Rough figures, taken from calculations and perturbed at random.

Applied to a fluorine–oxygen defect pair (F_O–O_i) in beta-gallium(III) oxide (remark: the host may rearrange around F_O–O_i(+1); F_O–O_i(0) has rearranged away from the named sites), approximate HSE06 gives the metastable transition level below conduction band (+1/0) as about 1.79 eV.
The entry for a magnesium–oxygen defect pair (Mg_Ga–O_As) in cubic gallium(III) arsenide records the approximate HSE06 binding energy (positive if they attract) (between neutral defects) as about 2.54 eV.
Our approximate r2SCAN+rVV10 with HSE06 band edges estimate of the hole barrier from the lower sheet into the upper for a SrFI/SiH van der Waals heterostructure (remark: this method failed a lab check: barrier for holes) is about 1.6 eV.
For the shift of the band offsets (Ge less Si0.25Ge0.75) for the Ge/Si0.25Ge0.75(001) heterojunction with O incorporated interstitially at the interface (at a coverage of 1.59 × 10¹⁴ atoms cm⁻²) (remark: the alloy is an ordered stand-in), the approximate r²SCAN value is about -0.04 eV.
For Sb on Si's site next to interstitial H in diamond cubic Si (Fd-3m), approximate r²SCAN gives the transition level above valence band (+2/0) as about -0.4 eV.
Approximate r²SCAN predicts the segregation energy (from the interior of Si0.5Ge0.5) for Se_Ge or Se_Si at the Si0.5Ge0.5/Si(001) interface (at a coverage of 1.69 × 10¹⁴ atoms cm⁻²) (remark: the alloy is an ordered stand-in) to be 0.0 eV.
The work of separation for Pnma Ru2Si(010) on C2/m SrBi2O4(100) (remark: this method failed a lab check: work of separation), according to approximate r2SCAN+rVV10, is 1.00 J/m².
Applied to the junction between In0.1875Al0.8125N and Al0.9375Ga0.0625N, (0001) orientation, at the in-plane lattice constant of GaN (remark: this method failed a lab check: barrier for holes), approximate HSE06 + SOC gives the hole barrier from the first layer into the second as about 0.23 eV.
For Al on Zr's site next to Sr on Hf's site in HfZrO4 (Pc, an ordered alloy) (remark: the host may rearrange around Al_Zr–Sr_Hf(0); the host may rearrange around Al_Zr(+1); the host may rearrange around Sr_Hf(+2)), the binding energy (positive if they attract) (Fermi level at the host's own trapped hole's level) at the approximate HSE06 level of theory is about 0.07 eV.
Question: For a niobium–vacancy defect pair (Nb_Hf–V_Hf) in monoclinic hafnia (remark: Nb_Hf–v_Hf can rearrange into a lower defect), what is the metastable transition level below conduction band (-1/-2) in approximate HSE06? Answer: 4.2 eV.
The approximate r2SCAN+rVV10 with HSE06 band edges prediction for the electron barrier of TiN(001) on a ZrSiO4(100) substrate is about 1.08 eV.
Entry for WSe2 on Cu2WS4: approximate r2SCAN+rVV10 with HSE06 band edges electron barrier from the lower sheet into the upper = about 0.05 eV.
